Cs2YGaBr6 (No. 14) by ML-r²SCAN+rVV10 => estimated band gap 3.4 eV
Ba3Ga5 (No. 51) by ML-r²SCAN+rVV10 => estimated band gap 0.0 eV
Sn4PtSiTe2 (No. 10) by ML-r²SCAN+rVV10 => estimated band gap 0.0 eV
AgAu2TaSe4 (No. 19) by ML-r²SCAN+rVV10 => estimated band gap 1.5 eV